{"compound": "La13Gd3O23", "space_group": "C2, no. 5", "method": "ML-r2SCAN", "CBM effective mass [mₑ]": 0.83}
{"compound": "PbSn3Ba4(110) surface", "space_group": "Pm-3m, no. 221", "method": "an ML model of the study of adsorption in HSE06 (starting from r2SCAN+rVV10's structures)", "HSE06 adsorption energy of S [eV]": -1.66}
{"compound": "SiMgZrOxNy glass (Si:Mg:Zr = 64:29:7, O:N = 82:18)", "method": "ML-r2SCAN with HSE06's shift", "remark": "a learned potential made the glass; this method failed a lab check", "estimated optical band gap (Tauc) [eV]": 4.90}
{"compound": "Mg2InAsN4", "space_group": "Pmn21, no. 31", "system": "paired As-on-N and N-on-As antisites, charge: 0", "method": "ML-r2SCAN+rVV10", "site-exchange energy for two neighboring atoms [eV]": 4.58}
{"compound": "Be(0001)–Na2O(111) (antifluorite structure) interface", "method": "ML-r2SCAN+rVV10", "remark": "this method failed a lab check", "interfacial cleavage energy [J/m^2]": 0.60}
{"compound": "NaTl2Al3F12", "space_group": "R-3m, no. 166", "method": "ML-r2SCAN", "CBM effective mass [mₑ]": 1.61}
{"compound": "Sc3BSb", "space_group": "Pm-3m, no. 221", "method": "ML-r2SCAN", "shear modulus of elasticity [GPa]": 73}
{"compound": "Fe4Pd8GaSi3", "space_group": "Pm-3m, no. 221", "method": "ML-r2SCAN", "estimated Eg [eV]": 0.00}